ML estimates (not first-principles results):

At the ML-DFT (r2SCAN) level, Ba₄AgGaAl₅ in P6̄m2, hexagonal shows a bulk over shear modulus of 1.80.

According to ML-DFT (r2SCAN), BiAu₆Si in R3̄m, rhombohedral has a bulk over shear modulus of 6.72.

At the ML-r2SCAN+rVV10 level, C₁₁H₉BaN₂O₇ in P1̄, triclinic shows a bulk over shear modulus of 2.58.

According to ML-DFT (r2SCAN), Cr₂Co₂Ni₄Rh₁₃ in I4/mmm, tetragonal has a bulk over shear modulus of 1.88.

According to ML-DFT (r2SCAN), Y₉Al₃N₂ in P3̄m1, trigonal has a bulk over shear modulus of 1.47.

According to ML-DFT (r2SCAN), Hf₂FeLaIr₂Ga₂ in P4̄m2, tetragonal has a bulk over shear modulus of 3.28.

According to ML-DFT (r2SCAN), EuAuGe in P2₁/c, monoclinic has a bulk over shear modulus of 2.28.

According to ML-DFT (r2SCAN), Y12Fe6Zn in Im-3 has a bulk over shear modulus of 2.20.

At the ML-DFT (r2SCAN) level, Ti₄ZrAl₅ in P4/mmm, tetragonal shows a bulk over shear modulus of 1.54.

At the ML-DFT (r2SCAN) level, Ga₄CuPO₅F₉ in Imma, orthorhombic shows a bulk over shear modulus of 2.25.

At the ML-DFT (r2SCAN) level, Gd₂InCu₁₉Si₃Au₁₈ in R3m, rhombohedral shows a bulk over shear modulus of 4.48.

At the ML-DFT (r2SCAN) level, Fe₃Ru₅ in P4/mmm, tetragonal shows a bulk over shear modulus of 1.90.

According to ML-DFT (r2SCAN), Mg₃CuAu₄ in P4/mmm, tetragonal has a bulk over shear modulus of 3.41.

According to ML-DFT (r2SCAN), MgGa2B2 in I4/mmm has a bulk over shear modulus of 2.37.

According to ML-DFT (r2SCAN), SrNi₂Cu in R3̄m, rhombohedral has a bulk over shear modulus of 2.28.

At the ML-DFT (r2SCAN) level, Ca8CoSnPt9 in P1 shows a bulk over shear modulus of 2.67.

According to ML-DFT (r2SCAN), CdScInO₄ in Imma, orthorhombic has a bulk over shear modulus of 2.96.

At the ML-DFT (r2SCAN) level, beta-ZnB₄O₇ shows a bulk over shear modulus of 1.70.

According to ML-DFT (r2SCAN), TiCrRh6 in P4/mmm has a bulk over shear modulus of 1.71.

At the ML-r2SCAN+rVV10 level, C₁₈H₁₂S₁₄Ce₂ in P1̄, triclinic shows a bulk over shear modulus of 2.14.

According to ML-DFT (r2SCAN), CsPdNO₆ in P312, trigonal has a bulk over shear modulus of 2.52.

At the ML-DFT (r2SCAN) level, Zr₂GeSnSe₂ in P4̄m2, tetragonal shows a bulk over shear modulus of 1.61.

At the ML-DFT (r2SCAN) level, Ca3Ga2As4 in C2/c shows a bulk over shear modulus of 1.67.

At the ML-DFT (r2SCAN) level, HfZrTi₃Zn₃Rh₈ in P6̄, hexagonal shows a bulk over shear modulus of 2.90.

According to ML-DFT (r2SCAN), ZnZrTeO₆ in P312, trigonal has a bulk over shear modulus of 2.71.

At the ML-r2SCAN+rVV10 level, LiScTe₃Au₂Se₃ in Pnma, orthorhombic shows a bulk over shear modulus of 1.96.

At the ML-DFT (r2SCAN) level, La₃Zn₃RhIr₂ in P6̄2m, hexagonal shows a bulk over shear modulus of 3.09.

At the ML-DFT (r2SCAN) level, V₅Co₃ in Cmmm, orthorhombic shows a bulk over shear modulus of 2.17.

According to ML-DFT (r2SCAN), ZnNi2AuN in P4/mmm has a bulk over shear modulus of 2.95.

At the ML-r2SCAN+rVV10 level, YYbSe₃ in Cmcm, orthorhombic shows a bulk over shear modulus of 2.42.

At the ML-DFT (r2SCAN) level, MnRh₅ in Cmmm, orthorhombic shows a bulk over shear modulus of 1.78.

According to ML-DFT (r2SCAN), Dy₃Ru₄Zn₁₂ in P6₃/mmc, hexagonal has a bulk over shear modulus of 2.31.